Estimated by a model fitted to DFT

Pnma GdScO3(110)/P6_3mc BeO(0001)B junction by surrogate r2SCAN+rVV10 → work of separation 2.22 J/m²
Ce(001) on Si-ended Mo3Si(110) by surrogate r2SCAN+rVV10 (remark: this method has passed no lab check, and failed one on pairs that react) → work of separation 3.16 J/m²
P63/mmc PdTe(0001) on Fd-3m YRh2(100) by surrogate r2SCAN+rVV10 → work of separation 3.29 J/m²
Fm-3m SrCl2(111)/I-42d SiO2(101) junction by surrogate r2SCAN+rVV10 → work of separation 1.47 J/m²
Pd(111) on HfGeO4(112) (scheelite structure) by surrogate r2SCAN+rVV10 (remark: this method failed a lab check: a work of adhesion's change between two substrates) → work of separation 1.6 J/m²
Pmmn RuB2(110)/Fd-3m NdPt2(110) junction by surrogate r2SCAN+rVV10 → work of separation 3.56 J/m²
P6/mmm YCu5(0001) on Pnnm RuP2(010) by surrogate r2SCAN+rVV10 (remark: this method failed a lab check: work of separation) → work of separation 3.15 J/m²
P6_3/mmc Be(0001)/P6_3mc ZnO(10-10) junction by surrogate r2SCAN+rVV10 (remark: this method failed a lab check: work of separation) → work of separation 1.98 J/m²
Cc Cu2GeS3(010)/F-43m CuCl(110) junction by surrogate r2SCAN+rVV10 → work of separation 0.84 J/m²
Sr(111) on BaWO4(101) by surrogate r2SCAN+rVV10 (remark: this method failed a lab check: a work of adhesion's change between two substrates) → work of separation 0.75 J/m²
Pnma Ru2Si(010)/Fm-3m Co2MnSn(110) junction by surrogate r2SCAN+rVV10 → work of separation 4.22 J/m²
Pm-3m LuMg(100)/Pmmn Cu3Al(100) junction by surrogate r2SCAN+rVV10 → work of separation 2.87 J/m²